Estimates from a network trained on simulations for known or invented materials (not calculations)

* CoFe(PO4)F(11-1) surface (space group Cc), from the bulk band edges: ML-r2SCAN+U+rVV10 ionization energy 6.1 eV
* lithium hexafluoroantimonate(V) (LiSbF6) (space group R-3), (10-14) surface, from the bulk band edges: ML-HSE06 ionization energy 12.1 eV